Estimated by a model fitted to DFT

With surrogate HSE06, we obtain for Ga substituting for In beside C at a P site in zinc-blende InP a pair binding energy at total charge -1 of -0.07 eV.